Machine-learning estimates, not calculations

- I-4 ZnAl2Te4(100) on Ima2 Ba2In2O5(100): surrogate r2SCAN+rVV10 W$_{sep}$ 1.5 J/m²
- Hf$_{5}$Ge$_{3}$ (0001) grown on RbLuSe$_{2}$ (0001): surrogate r2SCAN+rVV10 (remark: this method failed a lab check: work of separation) W$_{sep}$ 0.8 J/m²
- K (110) grown on cubic ZrO$_{2}$ (110): surrogate r2SCAN+rVV10 (remark: this method failed a lab check: work of separation) W$_{sep}$ 0.5 J/m²
- Rh (110) grown on PtF$_{4}$ (100): surrogate r2SCAN+rVV10 (remark: this method failed a lab check: work of separation) W$_{sep}$ 1.8 J/m²
- Pt$_{2}$Si (112) grown on orthorhombic CaSnO$_{3}$ (100): surrogate r2SCAN+rVV10 (remark: this method failed a lab check: work of separation) W$_{sep}$ 1.7 J/m²
- PtSi (011) grown on FePt (001): surrogate r2SCAN+rVV10 W$_{sep}$ 3.6 J/m²
- Bi (0001)/CeO$_{2}$ (110) (fluorite type): surrogate r2SCAN+rVV10 (remark: this method failed a lab check: a work of adhesion's change between two substrates) W$_{sep}$ 0.5 J/m²
- P63/mmc Mg(10-10) on R-3m Ti5Al2C3(0001): surrogate r2SCAN+rVV10 W$_{sep}$ 2.8 J/m²
- Au (110) grown on FeAl$_{3}$Si$_{2}$ (110): surrogate r2SCAN+rVV10 W$_{sep}$ 2.7 J/m²
- P63/mmc Pm(0001) on Pnma SrCaGe(001): surrogate r2SCAN+rVV10 (remark: this method failed a lab check: work of separation) W$_{sep}$ 1.4 J/m²
- TiB$_{2}$ (10$\bar{1}$1) grown on InSe (0001) (P6$_{3}$/mmc): surrogate r2SCAN+rVV10 (remark: this method failed a lab check: work of separation) W$_{sep}$ 0.5 J/m²
- Pt$_{3}$Sn (111)/ZrO$_{2}$ (210) (polar orthorhombic hafnia structure): surrogate r2SCAN+rVV10 (remark: this method failed a lab check: a work of adhesion's change between two substrates) W$_{sep}$ 1.2 J/m²
- LaOCl (001) grown on InSb (100): surrogate r2SCAN+rVV10 W$_{sep}$ 0.2 J/m²
- TaB$_{2}$ (10$\bar{1}$1) grown on CrO$_{2}$ (110): surrogate r2SCAN+rVV10 W$_{sep}$ 1.9 J/m²
- CoGa (111) grown on Mo$_{3}$Ge (100): surrogate r2SCAN+rVV10 W$_{sep}$ 4.8 J/m²
- LaAsTe (001) grown on Ba$_{2}$HfS$_{4}$ (110): surrogate r2SCAN+rVV10 W$_{sep}$ 0.8 J/m²
- Cu (001)/Al-terminated Ti$_{3}$AlC$_{2}$ (0001) (312 MAX type): surrogate r2SCAN+rVV10 (remark: this method has passed no lab check, and failed one on pairs that react) W$_{sep}$ 3.4 J/m²
- β-MoTe$_{2}$ (001) grown on α-W (100): surrogate r2SCAN+rVV10 W$_{sep}$ 2.2 J/m²
- Fd-3m LaPt2(110) on Fm-3m LuS(100): surrogate r2SCAN+rVV10 W$_{sep}$ 2.2 J/m²
- BaZrO$_{3}$ (110) grown on PtAs$_{2}$ (110): surrogate r2SCAN+rVV10 W$_{sep}$ 1.3 J/m²
- Fm-3m TiN(100) on R-3m CuRhO2(10-11): surrogate r2SCAN+rVV10 (remark: this method failed a lab check: work of separation) W$_{sep}$ 2.3 J/m²
- Fm-3m PaN(111) on P41212 Ti5Si4(100): surrogate r2SCAN+rVV10 W$_{sep}$ 3.2 J/m²
- Pnma ZrGe(110) on Fm-3m Rh(111): surrogate r2SCAN+rVV10 W$_{sep}$ 3.7 J/m²
- Nb$_{3}$Al$_{2}$C (110) grown on Re (10$\bar{1}$1): surrogate r2SCAN+rVV10 W$_{sep}$ 4.8 J/m²
- P-62m TaN(11-20) on I-42d CdSnAs2(110): surrogate r2SCAN+rVV10 (remark: this method failed a lab check: work of separation) W$_{sep}$ 0.7 J/m²
- FeS$_{2}$ (100) grown on HfSe$_{3}$ (001): surrogate r2SCAN+rVV10 W$_{sep}$ 0.3 J/m²
- Pd$_{2}$Ge (10$\bar{1}$0) grown on Al (111): surrogate r2SCAN+rVV10 W$_{sep}$ 3 J/m²
- I4/mmm RbAgO(110) on P4/nbm BaAl2Te4(100): surrogate r2SCAN+rVV10 W$_{sep}$ 0.2 J/m²
- TaRu (110) grown on Au (111): surrogate r2SCAN+rVV10 W$_{sep}$ 3.5 J/m²
- Pd (111)/Al-terminated Ta$_{2}$AlC (0001) (211 MAX type): surrogate r2SCAN+rVV10 (remark: this method has passed no lab check, and failed one on pairs that react) W$_{sep}$ 4.9 J/m²
- LaZn$_{5}$ (0001) grown on MgB$_{2}$ (0001): surrogate r2SCAN+rVV10 W$_{sep}$ 4.2 J/m²
- TiTe$_{2}$ (0001) grown on LaSb (100): surrogate r2SCAN+rVV10 W$_{sep}$ 0.6 J/m²